Calculated results with some random noise added

Task: estimate the approximate HSE06 result for a C-for-O substitution complexed with the Li interstitial in monoclinic hafnium dioxide (space group P21/c, No. 14).
Answer: binding energy Eb for (C(O)–Li(i))′ from C(O)′′ + Li(i)^• (positive if bound) 0.91 eV